Predictions of a model fitted to DFT

ML-r2SCAN+rVV10 run on Yb₂La₂Te₅ in P4̄m2, No. 115 finished: estimated band gap Eg = 0.00 eV
ML-r2SCAN+rVV10 run on amorphous boron niobium oxide (B₀.₅₄Nb₀.₄₆O₁.₉₆) (remark: a learned potential made the glass) finished: formation energy E_f = -2.66 eV atom⁻¹
ML-r2SCAN+rVV10 run on bilayer of Nb₂NiTe₆ (remark: this method failed a lab check) finished: interlayer separation energy = 0.356 J/m²
ML-r2SCAN+rVV10 run on C₅H₅CuBr₃O₅ in Pnma, No. 62 finished: effective mass of a hole (m*h) = 6.7 m₀
ML-r2SCAN run on Ta9Nb4Al3 in P4/m finished: electrical resistivity at 300 K = 104 μΩ·cm
ML-HSE06 run on C₃₆H₂₈N₂NiO₂ in P1̄, No. 2, point defect V_H (remark: further charges may be stable) finished: (0/+1) charge transition level above the VBM = 0.37 eV
ML-r2SCAN+rVV10 run on CuLaBaTe₂S in P1̄, No. 2 (remark: without LO-TO splitting) finished: highest-frequency Γ mode without LO–TO splitting = 257 1/cm
ML-r2SCAN run on Pt₃Mg on top of a-SiO₂ (remark: a learned potential made the glass; this method failed a lab check) finished: EWF = 4.11 eV
ML-r2SCAN with HSE06 band edges run on WIn₆O₁₂ in R3̄, No. 148, point defect Sn_In, growth conditions giving the lowest defect formation energy (remark: further charges may be stable) finished: energy of defect formation with the Fermi level at the gap centre = -1.06 eV
ML-r2SCAN+rVV10 run on amorphous Hf65H35 at 1.737 g/cm³ (remark: a learned potential made the glass) finished: modulus of elasticity in tension = 95 GPa
ML-r2SCAN run on amorphous Si₃₃.₆Zr₂.₁O₄₉.₄N₁₄.₈ (remark: a learned potential made the glass) finished: ε(0) = 5.34
ML-r2SCAN+rVV10 run on Cmcm CaTi₂O₄(001)/R3̄c AlF₃(011̄2) interface (remark: this method failed a lab check) finished: work of interfacial separation = 1.31 J/m²
ML-r2SCAN run on ScAs₂ in P4₃32, No. 212, (210) slab finished: surface energy σ = 0.72 J/m²
ML-r2SCAN+rVV10 run on In₇N₁₀ in R32, No. 155 finished: heat of formation = 0.12 eV atom⁻¹
ML-r2SCAN run on Sn3CoBi in C2/m finished: electrical resistivity at 300 K = 61 μΩ·cm
an ML model of a dielectric-dependent hybrid+SOC run on KTaO₃/BaZr₀.₇₅Sn₀.₂₅O₃ heterostructure, coherently strained to (001)-oriented LaScO₃ (remark: this method failed a lab check) finished: CBM of BaZr₀.₇₅Sn₀.₂₅O₃ relative to KTaO₃ = 1.83 eV
ML-r2SCAN+rVV10 with HSE06 band edges run on P4/nmm BiOI(001)/P3̄m1 CaZn₂As₂(0001) finished: VBM of BiOI relative to CaZn₂As₂ = -2.63 eV
ML-HSE06+SOC run on ZnS0.4375Se0.375Te0.1875/MgS0.8125Se0.1875 on GaAs(110) (remark: this method failed a lab check) finished: CBM of MgS₀.₈₁₂₅Se₀.₁₈₇₅ relative to ZnS₀.₄₃₇₅Se₀.₃₇₅Te₀.₁₈₇₅ = 0.54 eV
ML-r2SCAN run on Ni₈Ta₈K₃B₃ in P4/nmm, No. 129, point defect V_B[0], B-rich conditions finished: formation energy = 2.55 eV
ML-r2SCAN+rVV10 run on Pd(001) on TaN(11−20) (ε-TaN structure) (remark: this method failed a lab check) finished: work of separation (WoS) = 2.69 J/m²
ML-r2SCAN+rVV10 with HSE06 band edges run on Fm-3m NaF(100) on P63mc ZnO(11-20) finished: VBM of NaF relative to ZnO = -3.12 eV
ML-r2SCAN run on RuNi₂Ca₄ in I4̄2d, No. 122 finished: G-modulus = 18.7 GPa
ML-r2SCAN run on NaH₂PO₂ in C2/c, No. 15, (110) slab, from the bulk band edges finished: ionization potential (IP) = 6.85 eV
ML-r2SCAN+rVV10 run on CdYbBaP₂ in Cmc2₁, No. 36 finished: heat of formation = -1.15 eV atom⁻¹